| formula | symmetry | system | method | remark | result |
|---|---|---|---|---|---|
| Sr$_3$Ta$_4$O$_{12}$ | Im$\bar{3}$, No. 204 | - | ML-r²SCAN | - | estimated energy band gap 0.0 eV |
| InP$_{0.3125}$As$_{0.6875}$/Al$_{0.8125}$In$_{0.1875}$Sb heterostructure, strained to In$_{0.625}$Al$_{0.375}$As (001) | - | - | ML-HSE06 with spin–orbit coupling | this method failed a lab check | CBO (In$_{0.1875}$Al$_{0.8125}$Sb − InAs$_{0.6875}$P$_{0.3125}$) 1.0 eV |
| Mg$_2$Cd$_6$HgTe$_6$Se$_3$ | P2$_1$/c, No. 14 | - | ML-r2SCAN+rVV10 | - | m$_h$ 0.7 m_0 |
| Cd$_{0.375}$Hg$_{0.625}$Te/Mg$_{0.5625}$Cd$_{0.4375}$Te heterostructure, strained to MgTe (001) | - | - | ML-HSE06 with spin–orbit coupling | this method failed a lab check | CBO (Cd$_{0.4375}$Mg$_{0.5625}$Te − Hg$_{0.625}$Cd$_{0.375}$Te) 1.3 eV |
| Ni(VO)2(PO4)2 | P21/c | - | ML-r2SCAN+U | - | shear modulus G 66 GPa |
| NaMgZrSiGeN$_5$ | P1, No. 1 | Na-site vacancy (V$_{Na}$) | ML-r2SCAN with HSE06 band edges | further charges may be stable | (−1/0) charge transition level above the VBM 0.7 eV |
| LiLu$_2$Mg$_2$AsS$_4$ | C2/m, No. 12 | Zr replacing Lu (Zr$_{Lu}$) | ML-HSE06 | further charges may be stable | (0/+1) charge transition level above the VBM 1.2 eV |
| TcSi18N30H11 | P1 | - | ML-r²SCAN | - | shear modulus G 77 GPa |
| ScPd$_2$Si$_2$ | Pbcm, No. 57 | (100) slab | ML-r²SCAN | - | vacuum work function 3.6 eV |
| CsCe$_2$AgS$_4$ | Cmcm, No. 63 | - | ML-r2SCAN+rVV10 | - | m$_e$* 1.9 m_0 |
| monazite-type strontium chromate(VI) | - | - | ML-HSE06 | - | estimated energy band gap 4.4 eV |
| orthorhombic dicalcium germanide | - | Ti replacing Ge (Ti$_{Ge}$) | ML-HSE06 | further charges may be stable | (0/+1) charge transition level above the VBM 0.2 eV |
| GaSb/AlP$_{0.5}$As$_{0.5}$ heterostructure, strained to InP (001) | - | - | ML-HSE06 with spin–orbit coupling | this method failed a lab check | CBO (AlAs$_{0.5}$P$_{0.5}$ − GaSb) -0.5 eV |
| YbSbSe$_3$ | P2$_1$/c, No. 14 | - | ML-r²SCAN | - | heat of formation -1.0 eV/atom |
| Na$_6$O(VO$_4$)Cl | F$\bar{4}$3m, No. 216 | - | ML-r²SCAN | - | m$_e$* 8 m_0 |
| InP/AlSb on InP(001) | - | - | ML-HSE06 with spin–orbit coupling | this method failed a lab check | VBO (InP − AlSb) -0.9 eV |
| K3Ca2TaO6 | Cm | - | ML-HSE06 | - | estimated energy band gap 5.4 eV |
| La$_4$COS$_2$ | P2/m, No. 10 | - | ML-r²SCAN | - | compression modulus 93 GPa |
| Pd$_2$Ga$_3$ | P$\bar{3}$m1, No. 164 | (10$\bar{1}$0) slab | ML-r²SCAN | - | vacuum work function 4.4 eV |
| film of B2 TbMg(100) on rhombohedral CaPtF$_6$(01$\bar{1}$2) | - | - | ML-r2SCAN+rVV10 | this method failed a lab check | separation work 6.4 J/m² |
| SrHfO$_3$/YLuO$_3$ heterostructure, strained to Sr$_{0.5}$Pb$_{0.5}$SnO$_3$ (001) | - | - | an ML model of a dielectric-dependent hybrid with spin–orbit coupling | this method failed a lab check | CBO (YLuO$_3$ − SrHfO$_3$) 0.9 eV |
| hafnon (hafnium(IV) silicate) | - | single Si ↔ Hf site swap, charge: 0 | ML-r²SCAN | - | close anti-site pair energy 7.9 eV |
| bilayer LaAgP₂Se₆ | - | - | ML-r2SCAN+rVV10 | this method failed a lab check | interfacial work of separation 0.26 J/m² |
| CoAuTe$_2$ | R$\bar{3}$m, No. 166 | - | ML-r²SCAN | - | bare plasma frequency ω$_{pl}$ 1.6 eV |